Estimates, from a fitted model

Columns: ML-estimated low-frequency dielectric constant; ML-estimated atomic volume [Å³]; ML-estimated band gap [eV]
Y2CaSnO6 = 14.6 13.3 4.80
Ti3SnO8 = 47.2 10.8 3.19
Cs2Na2WCl8 = 6.0 29 1.97
Mg3NiRh2S3O16 = 6.3 11.6 2.82
TlBrO4 = 12.0 16.9 4.06
MnZnB2O5 = 8.5 9.9 4.44
SmAl2O4 = 10.4 12.7 5.61
Ba2CaMo3O9 = 20.6 12.9 0.66
caesium tungstate (Cs2WO4) = 6.6 23 5.42
Ta8Zn3B2O26 = 25.5 11.2 4.11
AsCsH2O5Zn = 6.9 14.6 4.74
InCoO3 = 15.6 10.3 1.48
AlSb0.08N0.92 = 10.1 11.5 4.01
RbInMo3O8 = 12.7 13.1 1.47
CaLaAlO4 = 20.0 12.4 5.71
LiNiAsO4 = 8.1 10.6 4.21
Ba2HoTa0.02Nb0.98Ce0.018O6.04 = 39.6 15.0 3.78
C2/c Ca0.6Cd0.4Mn0.92Ga0.16Si1.92O6 = 8.7 11.7 4.39
Ge2Se3 = 10.9 26 1.91
Fd-3m Si0.9As0.1 = 12.4 20 1.04
Te0.95Se0.05 = 42.9 33 0.36
KNa3SnO4 = 7.5 16.1 3.50
Pnma Sm2SnO2S3 = 18.5 19.0 2.30
Sr2CdMoO6 = 24.2 13.6 2.71
HoTiNbO6 = 25.6 11.9 3.66
P4.222N0.05C0.95 = 9.0 19.7 1.35
H4Sr3Ti2N6 = 20.4 12.8 2.25
WS0.6O1.4 = 13.7 13.1 1.75
Sr2Ce0.016Ta0.04Nb0.96LuO6.032 = 28.3 13.8 3.88
TbZrNbO6 = 25.6 12.5 3.98
Ba0.95Ca0.05MnO3 = 33.8 13.0 2.38
DyAgSe2 = 15.6 25 1.76